Estimated by a model fitted to DFT

zincblende InP (F-43m), N–Si complex (N_i–Si_In) / surrogate HSE (remark: shallow levels aren't counted) / (2+/1+) thermodynamic transition level below the conduction band edge: 1.25 eV
wurtzite GaN (P63mc), Mo on Ga's site next to interstitial H / surrogate HSE (remark: shallow levels aren't counted) / (2+/1+) thermodynamic transition level below the conduction band edge: 1.49 eV
4H-SiC (P63mc), vacancy–Cl complex (V_Si–Cl_Si) / ML-estimated HSE (remark: shallow levels aren't counted) / (1-/2-) thermodynamic transition level below the conduction band edge: 0.57 eV
wurtzite ZnO (P63mc), Sn–Fe complex (Sn_Zn–Fe_Zn) / ML-estimated HSE (remark: shallow levels aren't counted) / (1+/0) thermodynamic transition level below the conduction band edge: 0.03 eV